{"formula": "Nb4W3", "sg": "I4/mmm", "xc": "ML-r²SCAN+rVV10, quasi-harmonic to first order", "r2SCAN-calculated average linear thermal expansivity at T = 300 K [×10⁻⁶ K⁻¹]": 5.6}
{"formula": "CaSb2Th", "sg": "R-3m", "xc": "ML-DFT-r2SCAN", "modulus of rigidity [GPa]": 29.9}
{"formula": "AgRu2Sc3", "sg": "P-3m1", "case": "(10-10) surface", "xc": "ML-DFT-r2SCAN", "electron work function [eV]": 3.37}
{"formula": "Ge2Ni3Sr", "sg": "C222_1", "xc": "ML-DFT-r2SCAN", "plasma frequency [eV]": 2.95}